According to ML-r2SCAN+U, B4SiO12 (P1) has a volume of 11 Å³ per atom.